{"compound": "melt-quenched amorphous Bi₀.₀₇Ge₀.₂₂Te₀.₇₁", "method": "an ML model of a learned potential", "density [g/cm³]": 5.47}
{"compound": "amorphous Al0.6Sc0.4O1.5 on monolayer WS2", "method": "ML-r2SCAN with hybrid band edges", "remark": "a learned potential made the glass; this method failed a lab check", "electron barrier [eV]": 2.17}
{"compound": "cubic GaSb(110)/HfS(001) (P4/nmm)", "method": "ML-r2SCAN+rVV10", "remark": "this method failed a lab check", "work of separation [J/m²]": 0.49}
{"compound": "Ba₀.₅Sr₀.₅ZrO₃/Ba₀.₅Sr₀.₅Hf₀.₂₅Ti₀.₇₅O₃ heterojunction, (001) orientation, at the in-plane lattice constant of BiInO₃", "method": "an ML model of a dielectric-dependent hybrid with spin–orbit coupling", "remark": "this method failed a lab check", "hole barrier from the first layer into the second [eV]": -0.66}
{"compound": "CaNi2RhB", "space_group": "P4/mmm", "system": "(102) surface", "method": "ML-r2SCAN meta-GGA", "work function [eV]": 3.69}
{"compound": "In₀.₆₂₅Al₀.₃₇₅As₀.₉₃₇₅P₀.₀₆₂₅/In₀.₆₈₇₅Al₀.₁₂₅Ga₀.₁₈₇₅As₀.₇₅Sb₀.₂₅ heterojunction, (001) orientation, at the in-plane lattice constant of In₀.₅Al₀.₅As", "method": "ML-HSE06 with spin–orbit coupling", "remark": "this method failed a lab check", "electron barrier from the first layer into the second [eV]": -0.25}
{"compound": "MoSi₂ on top of β-Ga₂O₃(100)", "method": "ML-r2SCAN with HSE06 band edges", "remark": "this method failed a lab check", "electron barrier [eV]": 0.41}
{"compound": "B-type pentoxide-type Ta₂O₅(110) covered by Nb(110)", "method": "ML-r2SCAN+rVV10 with HSE06 band edges", "electron barrier [eV]": 0.73}
{"compound": "a-SiO₂/(Sc,La)O_x/a-HfO₂ (interlayer with Sc:La = 50:50 and 10.9×10¹⁴ cations cm⁻²)", "method": "ML-r2SCAN meta-GGA", "remark": "a learned potential made the glass; this method failed a lab check; the HfO2 is largely crystalline", "threshold shift [V]": -0.414}
{"compound": "interface between largely disordered CaNb and a-HfO₂, with 2 O/nm² at the interface", "method": "ML-r2SCAN meta-GGA", "remark": "a learned potential made the glass", "unrelaxed work of separation [J/m²]": 3.54}
{"compound": "Sr2TmSbO6", "space_group": "P21/m", "method": "ML-r2SCAN meta-GGA", "shear modulus [GPa]": 82}
{"compound": "triclinic BaIS₃", "space_group": "P-1", "system": "300 K", "method": "ML-r2SCAN meta-GGA", "isotopically pure lattice thermal conductivity [W/(m K)]": 0.61}